According to ML-r2SCAN+U, the (201̄) facet of monoclinic Ca₂PO₅ in C2/c (from the bulk band edges) has an ionization energy of 6.13 eV.
According to ML-r²SCAN, the (011) surface of Sr2DyPuO6 in P21/c (from the bulk band edges) (remark: 4f levels left out) has an ionization energy of 3.76 eV.
At the ML-HSE level, the (10-14) surface of SrPbO3 in R-3c (from the bulk band edges) shows an ionization energy of 7.15 eV.
At the ML-r²SCAN level, the (0001) surface of Ir2Sb3As3 in R-3 (from the bulk band edges) shows an ionization energy of 4.60 eV.
At the ML-r²SCAN level, the (100) facet of tetragonal CoAl₅Te₃O₁₈ in P4₂nm (from the bulk band edges) shows an ionization energy of 8.26 eV.
According to ML-r²SCAN, the (101) facet of tetragonal Hf₇Mn₃Al₃SnAs₃O₁₉ in I4̄ (from the bulk band edges) has an ionization energy of 4.40 eV.
At the ML-r²SCAN level, the (010) facet of monoclinic Sr₂Nb₃InSn₂O₁₂ in P2 (from the bulk band edges) shows an ionization energy of 4.63 eV.
At the ML-r²SCAN level, the (001) facet of orthorhombic SrBeO₂ in Pnma (from the bulk band edges) shows an ionization energy of 5.79 eV.